Properties predicted by machine learning for known or invented materials (not simulated directly).

formula  theory  remark  result
I-4 ZnGa2Se4(100) on R-3m RbNdS2(10-14), fit 2  ML-r2SCAN+rVV10 with HSE06 band edges  4f levels left out  valence band offset (ZnGa2Se4 relative to RbNdS2) -1.3 eV
LiCl (100) [Fm-3m] on a Sb2Te3 (0001) [R-3m] substrate  ML-r2SCAN+rVV10 with HSE06 band edges  -  valence band offset (LiCl relative to Sb2Te3) -3.1 eV
I4/mmm Sr2ZnN2(001) on P63mc InN(11-20)  ML-r2SCAN+rVV10 with HSE06 band edges  -  valence band offset (Sr2ZnN2 relative to InN) 0.5 eV
Ba2BiSbO6 (0001) [R-3] on a Rb2PtCl6 (111) [Fm-3m] substrate  ML-r2SCAN+rVV10 with HSE06 band edges  -  valence band offset (Ba2BiSbO6 relative to Rb2PtCl6) 2.2 eV
ZnIn2Se4 (100) [I-4] on a PbS (100) [Fm-3m] substrate  ML-r2SCAN+rVV10 with HSE06 band edges  -  valence band offset (ZnIn2Se4 relative to PbS) -2.0 eV
CdZnTe2 (112) [P-4m2] [zincblende (110)] on a Ca4Sb2O (001) [I4/mmm] substrate  ML-r2SCAN+rVV10 with HSE06 band edges  -  valence band offset (CdZnTe2 relative to Ca4Sb2O) -0.5 eV
MgS (100) [Fm-3m] on a Cs2O (0001) [R-3m] substrate  ML-r2SCAN+rVV10 with HSE06 band edges  -  valence band offset (MgS relative to Cs2O) -3.0 eV
CuAlSe2 (110) [I-42d] on a LaOF (100) [P4/nmm] substrate  ML-r2SCAN+rVV10 with HSE06 band edges  -  valence band offset (CuAlSe2 relative to LaOF) 2.6 eV
CoO (100) [Fm-3m] on a BiCuS2 (001) [Pnma] substrate  ML-r2SCAN+rVV10 with HSE06 band edges  -  valence band offset (CoO relative to BiCuS2) 0.2 eV
PrNbO4 (010) [C2/c] on a HfO2 (210) [Pca21] substrate, lattice match 3  ML-r2SCAN+rVV10 with HSE06 band edges  4f levels left out  valence band offset (PrNbO4 relative to HfO2) -0.5 eV
TiO2 (110) [P42/mnm] on a LaNbO4 (110) [C2/c] substrate, lattice match 3  ML-r2SCAN+rVV10 with HSE06 band edges  -  valence band offset (TiO2 relative to LaNbO4) -0.6 eV
CoSb3 (110) [Im-3] on a CuGaS2 (110) [I-42d] substrate  ML-r2SCAN+rVV10 with HSE06 band edges  -  valence band offset (CoSb3 relative to CuGaS2) 0.9 eV
MoTe2 (0001) [P63/mmc] on a PbS (100) [Fm-3m] substrate  ML-r2SCAN+rVV10 with HSE06 band edges  -  valence band offset (MoTe2 relative to PbS) -0.6 eV
Bi4Ge3O12 (100) [I-43d] on a RuSi (110) [P213] substrate  ML-r2SCAN+rVV10 with HSE06 band edges  -  valence band offset (Bi4Ge3O12 relative to RuSi) -2.6 eV
Pna21 ZnGeN2(100) on Pca21 CoAsS(010)  ML-r2SCAN+rVV10 with HSE06 band edges  -  valence band offset (ZnGeN2 relative to CoAsS) -0.9 eV
Cu2O (110) [Pn-3m] on an InGaP2 (100) [P-4m2] [zincblende (110)] substrate  ML-r2SCAN+rVV10 with HSE06 band edges  -  valence band offset (Cu2O relative to InGaP2) -0.1 eV
TiS2 (0001) [P-3m1] on a CrSi2 (10-10) [P6222] substrate  ML-r2SCAN+rVV10 with HSE06 band edges  -  valence band offset (TiS2 relative to CrSi2) 0.3 eV
P2/c ScTaO4(010) on I-42d MgGeP2(110)  ML-r2SCAN+rVV10 with HSE06 band edges  -  valence band offset (ScTaO4 relative to MgGeP2) -3.3 eV
Ca2SiO4 (010) [Pnma] on a CuInS2 (101) [I-42d] substrate  ML-r2SCAN+rVV10 with HSE06 band edges  -  valence band offset (Ca2SiO4 relative to CuInS2) -2.4 eV
CsBr (110) [Pm-3m] on a K2S (110) [Fm-3m] substrate  ML-r2SCAN+rVV10 with HSE06 band edges  -  valence band offset (CsBr relative to K2S) -1.7 eV
Zn2V2O7 (021) [C2/m] on a Ba4Sb2O (001) [I4/mmm] substrate  ML-r2SCAN+rVV10 with HSE06 band edges  -  valence band offset (Zn2V2O7 relative to Ba4Sb2O) -3.4 eV
Gd2Ti2O7 (100) [Fd-3m] on a TaON (100) [P21/c] substrate  ML-r2SCAN+rVV10 with HSE06 band edges  4f levels left out  valence band offset (Gd2Ti2O7 relative to TaON) -1.2 eV
KBr (110) [Fm-3m] on a SrV2O6 (100) [Pnma] substrate  ML-r2SCAN+rVV10 with HSE06 band edges  -  valence band offset (KBr relative to SrV2O6) 2.9 eV
TlI (010) [Cmcm] on a BaMg2Sb2 (0001) [P-3m1] substrate  ML-r2SCAN+rVV10 with HSE06 band edges  -  valence band offset (TlI relative to BaMg2Sb2) -1.4 eV
WS2 (0001) [P63/mmc] on a La2SiO5 (100) [P21/c] substrate  ML-r2SCAN+rVV10 with HSE06 band edges  -  valence band offset (WS2 relative to La2SiO5) 0.9 eV
Ag2BaSnS4 (010) [I222] on an InAs (110) [F-43m] substrate  ML-r2SCAN+rVV10 with HSE06 band edges  -  valence band offset (Ag2BaSnS4 relative to InAs) 0.1 eV
SrAgP (10-10) [P63/mmc] on a Li2S (111) [Fm-3m] substrate  ML-r2SCAN+rVV10 with HSE06 band edges  -  valence band offset (SrAgP relative to Li2S) 2.6 eV
KF (100) [Fm-3m] on an Ag2BaSnS4 (100) [I222] substrate  ML-r2SCAN+rVV10 with HSE06 band edges  -  valence band offset (KF relative to Ag2BaSnS4) -3.0 eV
MgSe (100) [Fm-3m] on a Ba2ZrS4 (001) [I4/mmm] substrate  ML-r2SCAN+rVV10 with HSE06 band edges  -  valence band offset (MgSe relative to Ba2ZrS4) 0.5 eV
R-3m NaInS2(10-11) on Pmc21 AlInN2(100) [wurtzite (11-20)]  ML-r2SCAN+rVV10 with HSE06 band edges  -  valence band offset (NaInS2 relative to AlInN2) -0.7 eV
Fm-3m Cs2ZrCl6(100) on R-3c Al2O3(01-12), fit 3  ML-r2SCAN+rVV10 with HSE06 band edges  -  valence band offset (Cs2ZrCl6 relative to Al2O3) -0.1 eV
NaInS2 (10-14) [R-3m] on a BaHCl (001) [P4/nmm] substrate  ML-r2SCAN+rVV10 with HSE06 band edges  -  valence band offset (NaInS2 relative to BaHCl) 0.2 eV